These calculated values have been blurred a little, so none is exact.

The approximate DFT (r2SCAN) value of the solute-vacancy binding energy (positive if they attract) for the Mn–vacancy pair moving on the Ir sublattice in fcc iridium is -0.07 eV.
For reference, the approximate DFT (r2SCAN) solute-vacancy binding energy (positive if they attract) for the Sn–vacancy pair moving on the Ag sublattice in fcc silver is 0.19 eV.
Question: For the Zr–vacancy pair moving on the Ti sublattice in hcp titanium, what is the solute-vacancy binding energy (positive if they attract) in approximate DFT (r2SCAN)? Answer: 0.17 eV.
For the Ta–vacancy pair moving on the Al sublattice in fcc aluminum, approximate DFT (r2SCAN) gives the solute-vacancy binding energy (positive if they attract) as 0.08 eV.
For the solute-vacancy binding energy (positive if they attract) of the vanadium–vacancy pair moving on the W sublattice in bcc tungsten, approximate DFT (r2SCAN) yields about -0.1 eV.
If approximate DFT (r2SCAN) is used for the Sn–vacancy pair moving on the Mo sublattice in bcc molybdenum, the resulting solute-vacancy binding energy (positive if they attract) is about 0.68 eV.
The approximate DFT (r2SCAN) prediction for the solute-vacancy binding energy (positive if they attract) of the Mg–vacancy pair moving on the Cu sublattice in fcc copper is 0.24 eV.
This section concerns the Nb–vacancy pair moving on the Ni sublattice in fcc nickel, whose solute-vacancy binding energy (positive if they attract) in approximate DFT (r2SCAN) is about 0.2 eV.
For a system consisting of the Mg–vacancy pair moving on the Ag sublattice in fcc silver, the approximate DFT (r2SCAN) solute-vacancy binding energy (positive if they attract) is 0.04 eV.
The approximate DFT (r2SCAN) solute-vacancy binding energy (positive if they attract) for the Sn–vacancy pair moving on the Nb sublattice in bcc niobium is about 0.33 eV.
